1. Ba3PbHf2O9 (I41/a), (101) surface, from the bulk band edges: ML-HSE06 ionization potential 5.7 eV